Formula, Method, Remark, Electron barrier [eV]
4H-SiC covered by a-YPO₄, ML-r2SCAN with hybrid band edges, a learned potential made the glass; this method failed a lab check, 2.59
GaN covered by a-Ti₀.₉Tb₀.₁O₁.₉₅, ML-r2SCAN with hybrid band edges, a learned potential made the glass; this method failed a lab check; 4f levels left out, 0.66
amorphous Ba2La2O5 on GaAs, ML-r2SCAN with hybrid band edges, a learned potential made the glass; this method failed a lab check, 1.39
1L-WS₂ covered by a-HfZnO₃, ML-r2SCAN with hybrid band edges, a learned potential made the glass; this method failed a lab check, 1.46